monolayer MoSSe (S side down) on Ti3C2Br2 / ML-r2SCAN+rVV10 with HSE06 band edges (remark: this method failed a lab check) / n-type barrier height: 0.3 eV
monolayer α-In2Se3 (tetrahedral In down) on Co(10-10) / ML-r2SCAN+rVV10 with HSE06 band edges (remark: this method failed a lab check) / n-type barrier height: 0.2 eV
monolayer MoSe2 on TiN(100) / ML-r2SCAN+rVV10 with HSE06 band edges (remark: this method failed a lab check) / n-type barrier height: 0.2 eV
monolayer SnS on Ni(111) / ML-r2SCAN+rVV10 with HSE06 band edges (remark: this method failed a lab check) / n-type barrier height: 0.8 eV
monolayer ZrS3 on Ru(11-20) / ML-r2SCAN+rVV10 with HSE06 band edges (remark: this method failed a lab check) / n-type barrier height: 0.1 eV
monolayer MoSSe (Se side down) on VTe2 / ML-r2SCAN+rVV10 with HSE06 band edges (remark: this method failed a lab check) / n-type barrier height: 1.2 eV
monolayer MoSi2N4 on Sb(01-12) / ML-r2SCAN+rVV10 with HSE06 band edges (remark: this method failed a lab check) / n-type barrier height: 0.5 eV
1L ZrSe₂/Re(0001) / ML-r2SCAN+rVV10 with HSE06 band edges (remark: this method failed a lab check) / n-type barrier height: 0.3 eV
monolayer ZrNCl on Tl(10-10) / ML-r2SCAN+rVV10 with HSE06 band edges (remark: this method failed a lab check) / n-type barrier height: 0.1 eV
1L MoSSe (Se side down)/HfSiS / ML-r2SCAN+rVV10 with HSE06 band edges (remark: this method failed a lab check) / n-type barrier height: 1.2 eV
1L SnSe/Au(110) / ML-r2SCAN+rVV10 with HSE06 band edges (remark: this method failed a lab check) / n-type barrier height: 0.8 eV
1L MoSe₂/Pb(111) / ML-r2SCAN+rVV10 with HSE06 band edges (remark: this method failed a lab check) / n-type barrier height: 0.5 eV